# Properties predicted by machine learning for known or invented materials (not simulated directly)

1. VMo2 [P6_3/mmc, hexagonal]: ML-r²SCAN elastic constant (C13) 178 GPa
2. Co3Sn2O2 [R-3m, rhombohedral]: ML-r²SCAN elastic constant (C13) 75 GPa
3. MgMn2Si6 [Immm, orthorhombic]: ML-r²SCAN elastic constant (C13) 64 GPa
4. MnTa2Te6 [C2/m, monoclinic]: ML-r2SCAN+rVV10 elastic constant (C13) 19 GPa
5. La2PdGa [Imma]: ML-r²SCAN elastic constant (C13) 49 GPa
6. Sr5Mg18Si13 [P-62m, hexagonal]: ML-r²SCAN elastic constant (C13) 25 GPa
7. Ca2FeZn3 [P6_3/mmc, hexagonal]: ML-r²SCAN elastic constant (C13) 35 GPa
8. Ge(AsO3)2 [P2_1/c, monoclinic]: ML-r²SCAN elastic constant (C13) 25 GPa